Estimated by a model fitted to DFT

Fm-3m Ni(111) on P4/nmm SrHBr(001)
functional: surrogate r2SCAN+rVV10
remark: this method failed a lab check: work of separation
interface separation energy: 0.5 J/m^2

Fd3̄m Mg₂GeO₄(111) grown on F4̄3m ZnSe(110)
functional: surrogate r2SCAN+rVV10
interface separation energy: 1.28 J/m^2

Fm3̄m Ir(111) grown on Im3̄m Li(111)
functional: surrogate r2SCAN+rVV10
interface separation energy: 3.51 J/m^2

Fm3̄m YSe(100) grown on R3̄m Ca₂PI(101̄4)
functional: surrogate r2SCAN+rVV10
remark: this method failed a lab check: work of separation
interface separation energy: 0.44 J/m^2

I4̄2d MgSiAs₂(101) grown on I4̄ ZnIn₂Te₄(100)
functional: surrogate r2SCAN+rVV10
interface separation energy: 0.75 J/m^2

Fm-3m HfC(100) on Fm-3m Th(111)
functional: surrogate r2SCAN+rVV10
interface separation energy: 2.47 J/m^2

P2₁3 PdGa(110) grown on Pm3̄m ZrIr₃(111)
functional: surrogate r2SCAN+rVV10
interface separation energy: 3.51 J/m^2

Pca2₁ ZrO₂(100) grown on Fm3̄m Tl₂PtCl₆(100)
functional: surrogate r2SCAN+rVV10
interface separation energy: 0.33 J/m^2